Estimated by a model fitted to DFT

tetragonal Ti4O5(001)/β-Mo2N(001); ML-r²SCAN+rVV10; ideal work of separation: 3.53 J/m2
L10 NbIr(110)/hexagonal Si3N4(10-10); ML-r²SCAN+rVV10 (remark: this method failed a lab check: work of separation); ideal work of separation: 3.5 J/m2
hexagonal Nb3S4(10-10)/rhombohedral BaTiO3(11-20); ML-r²SCAN+rVV10 (remark: this method failed a lab check: work of separation); ideal work of separation: 1.37 J/m2
B2 HoRh(110)/tetragonal SnO2(110); ML-r²SCAN+rVV10 (remark: this method failed a lab check: work of separation); ideal work of separation: 2.9 J/m2
tetragonal Nb3Si2(110)/orthorhombic BaTiO3(010); ML-r²SCAN+rVV10 (remark: this method failed a lab check: work of separation); ideal work of separation: 2.04 J/m2
R-3m LiCoO2(0001) on Fm-3m SrCl2(111); ML-r²SCAN+rVV10; ideal work of separation: 0.29 J/m2
spinel Mg2GeO4(110)/pyrite-type PtAs2(110); ML-r²SCAN+rVV10; ideal work of separation: 1.56 J/m2
orthorhombic Ba2ZnSb2(010)/tetragonal BaSe3(100); ML-r²SCAN+rVV10; ideal work of separation: 0.73 J/m2
L21 Co2FeAl(111)/orthorhombic AgCuS(001); ML-r²SCAN+rVV10 (remark: this method failed a lab check: work of separation); ideal work of separation: 2.91 J/m2
orthorhombic Ca2SnO4(010)/zircon-type ZrSiO4(100); ML-r²SCAN+rVV10; ideal work of separation: 2.4 J/m2
orthorhombic NiSi(001)/hexagonal Hf(0001); ML-r²SCAN+rVV10; ideal work of separation: 4.54 J/m2
cubic ScPdSb(100)/rock-salt LiF(100); ML-r²SCAN+rVV10; ideal work of separation: 0.4 J/m2